crystal; theory; remark; E-modulus [GPa]
amorphous Si66Zr20Mo14 oxynitride with 34% N; ML-r2SCAN+rVV10; a learned potential made the glass; 120
amorphous Si14S39As47; ML-r2SCAN+rVV10; a learned potential made the glass; 16.9
Si21Sb11Te68 glass; ML-r2SCAN+rVV10; a learned potential made the glass; 17.5
Al0.45Mg0.24Ca0.21Si0.1O1.048N0.185 glass; ML-r2SCAN+rVV10; a learned potential made the glass; 118
Sb22P78 glass; ML-r2SCAN+rVV10; a learned potential made the glass; 32.2
Y0.55Ge0.45O1.05N0.45 glass; ML-r2SCAN+rVV10; a learned potential made the glass; 106
amorphous Al83N17 at 2.899 g/cm³; ML-r2SCAN+rVV10; a learned potential made the glass; 174
(GeO2)0.613(Ta2O5)0.156(MgO)0.139(ZrO2)0.092 glass; ML-r2SCAN+rVV10; a learned potential made the glass; 76
(In2O3)0.743(Ga2O3)0.162(TiO2)0.095 glass; ML-r2SCAN+rVV10; a learned potential made the glass; 110
Ge20As56Te11S13 glass; ML-r2SCAN+rVV10; a learned potential made the glass; 30.6
(Al2O3)0.274(ZnO)0.484(ZrO2)0.242 glass; ML-r2SCAN+rVV10; a learned potential made the glass; 121
(SrO)0.69(HfO2)0.31 glass; ML-r2SCAN+rVV10; a learned potential made the glass; 68